Estimates, from a fitted model

# ML-estimated volume per atom [Å³ per atom]; ML-estimated Debye temperature θ_D [K]
NaLaCl4 26.3, 229
H7MoIO10 10.65, 288
PbIrTm 21.2, 205
RhIn3Ce2 24.4, 199
PH8N2OF5 8.98, 307
GaEuN2 [R-3c] 13.39, 415
CaSr2F6 15.25, 403
Tl3As5O14 14.65, 300
ZnCa2Ge2S6O 21.7, 305
Fe5O8 10.08, 591
ordered Ba1.5Ca0.5NiTeO6 [R3m] 13.50, 375
PrScO 19.47, 327
YAlAg2S4 21.1, 241
AlKSr4O8 14.84, 384
Pt0.05Ti0.95O2 10.70, 693
Mg2NaH3S2O8 10.47, 512
N7O6I3Ge 21.9, 165
Nb0.9Ga0.1SeI 27.0, 180
TlHg3As2I3 [Pbcm] 31.6, 113
MoK4P2O10 [P42/nmc] 15.81, 324
Mn2As3H8Zr6BrO6 13.54, 356
Tb0.2Er0.8Au 22.2, 184
ZnB2O4 8.74, 768
Rb4P5CdClO15 16.39, 335